Source of all values: a machine-learned model estimating the named method's output, not calculations or measurements. Some random noise has been added.

Next is an overlayer of Ru(0001) on rutile-type TiO2(110) with Zr at an areal density of 5.2 nm^-2 at the buried interface (remark: not checked against measurements), where estimated r2SCAN puts the work of adhesion (energy per area to part the interface into relaxed surfaces, leaving the impurity where the energy is lower) at about 2.5 J/m2.
If you need the relaxed work of separation (cost per unit area of detaching the film, with the impurity on the more favourable face) for Al(001) bonded to C40-type TaSi2(0001) with S at a coverage of 0.58 ML in between (remark: this method has passed no lab check, and failed one on pairs that react), estimated r2SCAN+rVV10 gives 1.3 J/m2.
Applied to an overlayer of TiN(001) on fluorite-type ThO2(110) with N at a dose of 9.8e14 cm^-2 at the buried interface (remark: this method failed a lab check: a work of adhesion's change between two substrates), estimated r2SCAN+rVV10 gives the relaxed interfacial work of separation as 0.68 J/m².
As for a layer of Cu(001) on a substrate of TaN(001) (rock salt structure) with B at 0.75 monolayer coverage sandwiched between them (remark: not checked against measurements), the interfacial work of separation (both surfaces relaxed, impurity retained by the one that binds it more strongly) with estimated r2SCAN comes out at 2.8 J/m2.
Evaluating the relaxed separation work (lower of the values for leaving the impurity on the film or on the substrate) for the Mo(110)/TaN-ended Ta2N(11-21) (ε-Fe2N structure) junction incorporating 4.9 H atoms per square nanometre (remark: this method has passed no lab check, and failed one on pairs that react) with estimated r2SCAN+rVV10 gives 3.8 J/m2.
With estimated r2SCAN+rVV10, the relaxed separation work for SiO2(001) (α-cristobalite structure) covered first with 2.8e14 atoms/cm² of O and then with Pt(111) (remark: this method failed a lab check: a work of adhesion's change between two substrates) is 1.7 J/m2.
